Estimates, from a fitted model

# ML-estimated forbidden gap [electron volts]; ML-estimated Debye temperature [kelvin]; ML-estimated bulk modulus [gigapascals]; ML-estimated thermal conductivity k [W/(m K)]; ML-estimated Young modulus [gigapascals]
tetragonal HgBr0.85Cl0.15 (No. 139): 2.70, 110, 17.3, 0.41, 19.6
CsBiS1.9Te0.1: 1.12, 150, 22.4, 0.44, 29.5
BaF3K (Pm-3m): 10.01, 280, 40.3, 2.3, 49.3
Gd6Mo2W4S21: 0.96, 300, 85, 2.5, 99
BaAlAsSe: 2.02, 250, 47.3, 2.1, 66
KTm(Te2O5)2: 3.69, 250, 37.7, 1.1, 56
K2BaPbS4: 2.41, 190, 23.7, 1.1, 31.0
NiTe0.564S1.316: 0.54, 280, 62, 6.4, 87
CuIn0.73Al0.27S2: 1.79, 290, 75, 2.5, 74
GaH3NCl3: 5.54, 210, 12.4, 1.5, 17.1
Sb0.11Tb0.89SeI: 1.94, 160, 29.0, 0.8, 36.1
orthorhombic Ag2N0.05S0.95O4 (No. 70): 3.74, 200, 60, 0.9, 28.7
BaCuOF: 3.11, 250, 63, 2.0, 58
HgNa2GeSe4: 2.09, 170, 27.1, 0.58, 28.0
K4Ag9(BiTe3)4: 0.68, 130, 26.1, 0.29, 28.7
RbMg4Sc5Te12: 1.22, 200, 32.8, 1.2, 47.7
Cs2Nd2Sb2S9: 2.25, 190, 24.1, 0.75, 33.8
Zn1.9Mn0.1P2H12O11: 5.56, 360, 30.5, 1.1, 36.1
GaN0.9999O0.0001: 3.37, 640, 206, 180, 289
Dy2(SeO3)3: 4.52, 260, 38.2, 1.9, 51
orthorhombic Na2HgSnS4 (No. 31): 2.38, 180, 28.2, 1.3, 23.2
BiPd0.04Ru0.96Se: 0.27, 260, 105, 2.7, 146
MgZn0.6Cd2.4S4: 3.08, 250, 62, 3.3, 53
In0.09Ga0.91N: 2.94, 590, 187, 34, 257
Li2Zn0.99Pt0.01Br4: 4.85, 180, 19.4, 1.0, 24.8
AgV0.9Ta0.1O3: 2.14, 260, 65, 1.0, 50.1
tristrontium diantimonide (Sr3Sb2): 1.20, 200, 34.6, 1.3, 46.8
Cs1.95K0.05Ni3S4: 1.34, 180, 25.3, 1.6, 30.7
SrSnHgSb6Te13: 0.35, 160, 34.4, 0.52, 43.1
KCl0.8Br0.2: 7.80, 210, 17.6, 3.6, 22.3
KZn4Er5Te12: 1.28, 170, 31.4, 0.9, 45.8
CuHg2GaSe4: 0.56, 190, 56, 1.3, 55